None of the values below was calculated or measured; each is a machine-learned estimate of what the named method would yield. Some random noise has been added.

Question: For the first-neighbour pair formed by Na substituting for In and a single In vacancy in InP (F-43m), what is the neutral-state binding energy in ML-estimated HSE06? Answer: 0.8 eV.
Note on the Br-on-C substitution as a nearest neighbour of Ag at an interstitial site in 4H-SiC: neutral binding energy (referenced to the two isolated neutral defects, positive if pairing is favoured) with ML-estimated HSE06 is about 1.0 eV.
At the ML-estimated HSE06 level, the binding energy (neutral pair relative to its separate neutral parts, positive if bound) for one H atom in an interstitial position and a single Pt interstitial in adjacent positions in the ZnO (P63mc) lattice is 1.52 eV.
The ML-estimated HSE06 data give the defect binding energy (pair and separate parts all uncharged, positive means bound) for the nearest-neighbour configuration of the Mn_Hf substitutional defect and one W atom in place of a host Hf atom in monoclinic HfO2 as 1.7 eV.
ML-estimated HSE06 neutral-state binding energy for N on the F sublattice and the B-on-Ca substitution side by side in fluorite CaF2: about 5.6 eV.
For the pairing energy (isolated neutral defects minus neutral pair, positive if bound) of an interstitial Al atom directly beside interstitial H in orthorhombic Si2N2O, ML-estimated HSE06 yields about 3.3 eV.
When CdTe (F-43m) containing an interstitial O atom and a single Cr interstitial as nearest neighbours is treated with ML-estimated HSE06, the pair binding energy (energy of the isolated neutral defects minus that of the neutral pair) is about 3.86 eV.
In this work, the binding energy (cost of moving the two defects far apart, all species neutral) for an extra Ti atom between lattice sites next to H at an interstitial site in ZnO at the ML-estimated HSE06 level is about 1.5 eV.
